{"formula": "HfRb₂H₆(100)", "sg": "Ama2", "xc": "ML-r2SCAN", "VBM depth below vacuum [eV]": 4.57}
{"formula": "MnTiSb", "sg": "Pnma", "xc": "ML-r2SCAN", "E_f [eV per atom]": -0.36}
{"formula": "HfZr3Ni2", "sg": "P4mm", "xc": "ML-r2SCAN", "plasma frequency ωp [eV]": 3.82}
{"formula": "MnHfO₄", "sg": "Cm", "case": "fluorine replacing oxygen", "xc": "ML-HSE06", "remark": "further charges may be stable", "E(+/0) - E_VBM [eV]": 2.12}
{"formula": "AlSi₂As", "sg": "P3m1", "xc": "ML-r2SCAN, quasi-harmonic to first order", "αV/3 at room temperature (r2SCAN) [ppm/K]": 3.7}
{"formula": "Al₁₁Co₃₈Fe₁₅", "sg": "Im3̄m", "xc": "ML-r2SCAN", "plasma frequency ωp [eV]": 4.68}
{"formula": "SrGe₂As₂", "sg": "P4₂mc", "xc": "ML-r2SCAN+rVV10, without spin-orbit coupling, over all directions", "average electron effective mass [m_e]": 0.36}
{"formula": "titanium (Ti)", "sg": "P6/mmm", "case": "W as a dilute alloying solute", "xc": "ML-r2SCAN", "solution energy relative to the elemental solute [eV]": 0.72}